{"compound": "GaAlAs glass (atomic ratio Ga:Al:As = 18:18:64)", "method": "an ML model of a learned potential", "mass density (ρ) [g/cm³]": 4.42}
{"compound": "Ba4C6Mo21Zr5", "space_group": "Cm", "method": "ML-HSE06 hybrid DFT", "estimated energy gap [eV]": 0.00}